Values estimated by a neural network for real and hypothetical materials.

Calculations on a-In2O3-TiO2-SnO2 (26.6 mol% TiO2 and 17.2 mol% SnO2, balance In2O3) with ML-r2SCAN+rVV10 (remark: a learned potential made the glass) yield a mass per unit volume of 6.43 g/cm^3.
Calculations on the Co-Ni compound CoNi (Pm-3m) with ML-r2SCAN meta-GGA yield an enthalpy of formation of 0.02 eV per atom.
Calculations on monolayer SnS supported on Pt3Sn(111) with ML-r2SCAN+rVV10 with HSE06 band edges (remark: this method failed a lab check) yield a Schottky barrier height for electrons of 1.07 eV.
Calculations on a-As26Hf24Se34Si16 with ML-r2SCAN+rVV10 (remark: a learned potential made the glass) yield a mass per unit volume of 6.67 g/cm^3.
Calculations on the Ag host with F solute at T = 900 K with ML-r2SCAN meta-GGA yield a Gibbs free energy of grain boundary segregation of -0.58 eV.
Calculations on the Hf-Co-Ir compound Hf6Co5Ir (Immm) with ML-r2SCAN, quasi-harmonic to first order yield a r2SCAN-calculated average linear thermal expansivity at room temperature of 7.3 ×10⁻⁶ K⁻¹.
With ML-r2SCAN meta-GGA, we obtain for Ga16Fe13PdPt2 (R3c) a shear modulus G of 50 GPa.
Calculations on Gd2CCl2 (P-3m1) (calculated at 300 K) with ML-r2SCAN+rVV10 yield an isotopically pure lattice thermal conductivity of 6.6 W/mK.